Q: What does ML-r2SCAN meta-GGA give for YAu6Ga (P4/mmm, No. 123)?
A: The ε2 at 633 nm is 15.2.

Q: What does ML-r2SCAN+U give for Li2NiO2F (C2/m, No. 12)?
A: The lowest energy among non-FM spin configurations, referenced to FM is -3 meV per magnetic atom.

Task: estimate the ML-r2SCAN+U result for KNaCo2GeO6 (P4mm, No. 99).
Answer: energy offset between the first and second valence bands 0.024 eV

Q: What does ML-r2SCAN+rVV10 give for PbTaSe (P4/nmm, No. 129)?
A: The smallest principal plasma frequency is 1.61 eV.